All results below come from a machine-learned surrogate that estimates what the named method would give; none is a calculation or measurement. Some random noise has been added.

The entry for a vacant site bordered by two Sn and one B in substitutional positions in Ge (remark: all defects neutral) records the ML-estimated HSE06 total vacancy-dopant binding energy as 1.5 eV.
ML-estimated HSE06 pair dissociation energy (energy needed to split the neutral pair into isolated neutral defects) for SiGe with a single Cr atom replacing Si sitting right next to substitutional Pt on the Ge site: about 0.61 eV.
In ML-estimated HSE06, the binding energy associated with the nearest-neighbour pair of the Fe interstitial and Y on a host lattice site in germanium (remark: all defects neutral) is about 1.38 eV.
For the vacancy-dopant cluster Ga3MgV in Ge, the vacancy-dopant cluster binding energy (amount by which the neutral cluster lies below all its isolated neutral parts) expected from ML-estimated HSE06 is 3.2 eV.
[ML-estimated HSE06] The association energy (energy released on pairing, with all species neutral) for Y occupying one Ge site and the B-on-Ge substitution on neighbouring sites in SiGe (F-43m) is 0.59 eV.
Note on a vacant site bordered by four In in substitutional positions in Ge (Fd-3m) with one Na atom in an interstitial position attached: incremental binding energy (separate cluster and interstitial minus the combined complex, all neutral) with ML-estimated HSE06 is 1.2 eV.
For the defect binding energy (pair and separate parts all uncharged, positive means bound) for one Sc atom in an interstitial position in the first coordination shell of Y on a host lattice site in silicon, the ML-estimated HSE06 value is about 2.7 eV.
This section concerns a single Ni interstitial paired with Al substituting for Si at nearest-neighbour distance in silicon, whose defect binding energy (pair and separate parts all uncharged, positive means bound) in ML-estimated HSE06 is 1.46 eV.
Q: What is the ML-estimated HSE06 pairing energy (isolated neutral defects minus neutral pair, positive if bound) for a single Al interstitial with interstitial Al as its nearest neighbour in Ge? A: 0.96 eV.
The table lists the ML-estimated HSE06 binding energy (energy released when two neutral defects form a neutral pair) for Sn at a site normally held by Si paired with one In atom in place of a host Si atom at nearest-neighbour distance in silicon as -0.1 eV.
For a single F interstitial paired with Br at a site normally held by Si at nearest-neighbour distance in SiGe, ordered as zinc blende (the real alloy is random), ML-estimated HSE06 gives the binding energy (neutral pair relative to its separate neutral parts, positive if bound) as about 1.9 eV.
Based on ML-estimated HSE06, the total binding energy (neutral cluster relative to all its separate neutral parts, positive if bound) for a vacancy decorated with one Bi and two Be on adjacent substitutional sites in Ge is estimated at about 3.0 eV.
We consider Hf substituting for Si as a nearest neighbour of Al substituting for Si in Si, for which the ML-estimated HSE06 binding energy (energy released when two neutral defects form a neutral pair) is 0.02 eV.
The value we adopt for the ML-estimated HSE06 attachment energy (one extra neutral interstitial joining a neutral cluster, positive if bound) of a cluster of three Mg substituted next to a vacancy in germanium after capturing the Zn_i defect is 2.4 eV.
ML-estimated HSE06 | the Ag interstitial and the Ag interstitial on neighbouring sites in silicon (remark: all defects neutral) | binding energy | 0.9 eV
